Machine-learning estimates, not calculations

ML-predicted hybrid DFT (HSE06) gives an Ag–F defect pair (Ag$_\text{Si}$–F$_\text{i}$) in diamond cubic silicon in Fd$\bar{3}$m, #227 an E$_{bind}$ (positive means attraction) for (Ag$_\text{Si}$-F$_\text{i}$)$^{×}$ from Ag$_\text{Si}$′ + F$_\text{i}^{•}$ of 1.11 eV.

ML-estimated hybrid DFT (HSE06) predicts that a Zn–Cr defect pair (Zn$_\text{Ge}$–Cr$_\text{i}$) in diamond-cubic germanium has an E$_{bind}$ (positive means attraction) for (Zn$_\text{Ge}$-Cr$_\text{i}$)′ from Zn$_\text{Ge}$′′ + Cr$_\text{i}^{•}$ of 0.87 eV.

estimated hybrid DFT (HSE06) predicts that a Ba–Fe defect pair (Ba$_\text{Si}$–Fe$_\text{i}$) in alpha-quartz silicon dioxide in P3$_2$21, #154 has an E$_{bind}$ (positive means attraction) for Fermi level at the conduction band minimum of 0.64 eV.

ML-predicted hybrid DFT (HSE06) predicts that a Be–Cr defect pair (Be$_\text{Si}$–Cr$_\text{i}$) in 4H-silicon carbide in P6$_3$mc, #186 has an E$_{bind}$ (positive means attraction) for neutral pair from neutral constituents of 5.29 eV.